Crystal  Symmetry  Case  Method  Remark  Result
β-Ga$_{0.75}$Al$_{1.25}$O$_{3}$/β-Al$_{0.25}$In$_{0.25}$Ga$_{1.5}$O$_{3}$, pseudomorphic on β-Ga$_{2}$O$_{3}$(001)  -  -  an ML model of a dielectric-dependent hybrid + spin-orbit coupling  this method failed a lab check  band offset VBM(β-Al$_{1.25}$Ga$_{0.75}$O$_{3}$) − VBM(β-Al$_{0.25}$In$_{0.25}$Ga$_{1.5}$O$_{3}$) -0.2 eV
AgCa$_{3}$S$_{4}$(101) surface  P4$_{2}$/m  -  ML-r²SCAN  -  surface energy σ 0.6 J/m^2
La$_{3}$Zn$_{5}$In$_{4}$Pd$_{8}$  I4/mmm  -  ML-r²SCAN  -  plasma frequency 4.0 eV
Sn$_{2}$O(AsO$_{4}$)$_{2}$(001) surface  C2/m  from the bulk band edges  ML-HSE06  -  VBM depth below vacuum 9.4 eV
RbAuTe  Pmma  -  ML-r2SCAN+rVV10  -  effective mass of electrons 0.3 m0
S-Te-Sb glass (24 at.% Te and 10 at.% Sb, balance S)  -  -  ML-r2SCAN+D3  a learned potential made the glass  energy of formation per atom 0.0 eV atom⁻¹
scandium carbodiimide(10$\bar{1}$4) surface  R$\bar{3}$c  from the bulk band edges  ML-HSE06  -  VBM depth below vacuum 7.7 eV
LiCa$_{6}$Ta$_{3}$Fe$_{7}$N$_{16}$(20$\bar{3}$) surface  C2  -  ML-r²SCAN  -  VBM depth below vacuum 3.3 eV
YOF(0001)/SbI$_{3}$(0001) interface  -  -  ML-r2SCAN+rVV10 with HSE06 band edges  -  band offset VBM(YOF) − VBM(SbI$_{3}$) -1.1 eV
LiSc$_{4}$AlS$_{6}$O$_{2}$  F$\bar{4}$3m  -  ML-r²SCAN  -  effective mass of electrons 0.6 m0
tin triphosphide(011) surface  Pnma  -  ML-r²SCAN  -  workfunction 4.7 eV
Na$_{3}$Li$_{3}$Ag$_{2}$O$_{4}$  P31m  substitutional calcium on the lithium site, under the most favorable growth conditions for the defect  ML-r2SCAN with HSE06 band edges  further charges may be stable  formation energy (E$_{F}$ = E$_{g}$/2) 1.6 eV